Machine-learning estimates for possibly hypothetical materials (not first-principles results).

formula	space group	theory	valence-band hole effective mass [m_0]
Y<sub>3</sub>NBr<sub>6</sub>	P-1	ML-r2SCAN	4
Ba<sub>5</sub>Ca<sub>6</sub>Hf<sub>8</sub>P<sub>3</sub>N<sub>15</sub>	P-1	ML-r2SCAN	0.9